Surrogate-model predictions for materials that may not exist (not calculations).

an ML model of a dielectric-dependent hybrid + SOC run on β-AlGaO3/β-Ga2O3 on β-In0.5Ga1.5O3(001) (remark: this method failed a lab check) finished: VBM of β-AlGaO3 relative to β-Ga2O3 = -0.09 eV
ML-r2SCAN+rVV10 with HSE06 band edges run on monolayer SnS on Ru(11-20) (remark: this method failed a lab check) finished: Schottky barrier to the conduction band = 0.65 eV
ML-r2SCAN+rVV10 run on melt-quenched amorphous Ge0.47Te0.33S0.2 (remark: a learned potential made the glass) finished: ρ = 4.87 g cm⁻³
ML-r2SCAN+rVV10 run on La8As3Se4 in I4/mmm finished: shear elastic modulus = 37.4 GPa
ML-r2SCAN with HSE06 band edges run on CuGa2/Si(111) (remark: this method failed a lab check) finished: Schottky barrier to the conduction band = 0.70 eV
ML-r²SCAN run on Ag2Mg2SiO5 in P2_1/m finished: valence-band hole effective mass = 2.24 mₑ
ML-r²SCAN run on Os3Ti in contact with a-HfO2, interfacial oxygen 2 nm⁻² (remark: a learned potential made the glass) finished: rigid work of separation = 3.19 J/m²
ML-HSE run on ZrGe3O8 in Pc finished: predicted band gap Eg = 4.53 eV
ML-HSE run on LiMgMoN3 in Cc, Li interstitial (remark: further charges may be stable) finished: transition level ε(0/1+) measured from the VBM = 2.83 eV
ML-r2SCAN+rVV10 with HSE06 band edges run on NaHF2(01-12) (R-3m) with a Zr(10-11) (P6_3/mmc) overlayer (remark: this method failed a lab check) finished: Schottky barrier to the conduction band = 1.66 eV
ML-r2SCAN+rVV10 run on amorphous Al63Ti21Mg16 oxide (remark: a learned potential made the glass) finished: Young modulus = 141 GPa
ML-r2SCAN+rVV10 run on amorphous Si64La36 oxide (remark: a learned potential made the glass) finished: formation energy per atom (E_form) = -3.30 eV per atom
ML-r²SCAN run on CoOsSiP7 in Pc finished: total (electronic + ionic) dielectric constant = 23.2
ML-r2SCAN+rVV10 run on Ca(111) on KCl(001) (rock salt structure) (remark: this method failed a lab check) finished: W_sep = 0.22 J/m²
ML-r²SCAN run on ScMnRh6 in P4/mmm finished: shear elastic modulus = 105 GPa
ML-RPBE run on RhCo2 in P-3m1, (0001) surface finished: RPBE adsorption energy of CH3 = 0.87 eV
ML-r²SCAN run on amorphous Si90Al10 oxynitride with 32% N (remark: a learned potential made the glass) finished: total dielectric constant (electronic + ionic) = 5.58
ML-r2SCAN+rVV10 run on Cs3Ca5Mg5F23 in Cmc2_1, at 300 K finished: kL (no isotope scattering) = 1.54 W m-1 K-1
ML-r²SCAN run on Ti2IrIn in I4/mmm finished: bare plasma frequency ωpl = 3.02 eV
ML-r²SCAN run on a-Co0.73Ti0.16B0.11 (remark: a learned potential made the glass; the modulus is about 15% above a fully relaxed glass's) finished: Young modulus = 160 GPa
ML-RPBE run on LiCaP in Imm2, (010) surface finished: RPBE adsorption energy of OH = -0.82 eV
ML-r²SCAN run on amorphous Ge32Se39Ba29 (remark: a learned potential made the glass) finished: total dielectric constant (electronic + ionic) = 18.0
ML-r2SCAN+U run on CrTiCl6 in C2/c finished: CBM effective mass = 6.5 mₑ
ML-r²SCAN run on La5ZnGa4 in P4/mmm finished: bare plasma frequency ωpl = 3.19 eV
ML-r2SCAN+rVV10 with HSE06 band edges run on ZnAl2O4(100) (Fd-3m) with an Al(100) (Fm-3m) overlayer, fit 3 (remark: this method failed a lab check) finished: Schottky barrier to the conduction band = 1.90 eV
ML-r²SCAN run on Sr4Cu3Al in Pmm2 finished: bare plasma frequency ωpl = 3.32 eV
ML-r²SCAN run on LaPd6ThSe4Rh4 in P23 finished: bulk elastic modulus = 136 GPa
ML-r²SCAN run on Ga10Fe8Co2I5 in P4_2/ncm finished: bare plasma frequency ωpl = 1.91 eV
ML-r2SCAN and r2SCAN+rVV10 run on Cs2AgBiCl6 in Fm-3m finished: ion-clamped dielectric constant = 3.84
ML-r²SCAN run on Sc2TiGa9 in P4/mmm finished: shear elastic modulus = 39.9 GPa
ML-r²SCAN run on RhMgGa2 in Fm-3m finished: shear elastic modulus = 27.3 GPa
ML-r2SCAN+rVV10 run on CoSi2(110)/1L-PtSe2 contact finished: unrelaxed W_sep = 1.03 J/m²